Machine-learning estimates, not calculations

We ran estimated HSE on the Mg$_{Si}$–Sb$_{Si}$ complex in α-quartz SiO$_{2}$ (remark: shallow levels aren't counted) and found that its (0/−1) charge transition level above the VBM is 2.29 eV.
We ran estimated HSE on F on C's site next to F on C's site in 4H-SiC in P63mc and found that its complex binding energy (F$_{C}^{+1}$ + F$_{C}^{+3}$ → (F$_{C}$-F$_{C}$)$^{+4}$, positive means attraction) is 0.11 eV.
We ran estimated r²SCAN on As interstitial migration in TiO$_{2}$ in P4$_{2}$/mnm (rutile, q = +1) and found that its migration barrier is 0.74 eV.
When the Ba$_{Ga}$–Vac$_{N}$ complex in wurtzite GaN is calculated with ML-estimated HSE (remark: shallow levels aren't counted), the (+2/+1) charge transition level above the VBM is 1.12 eV.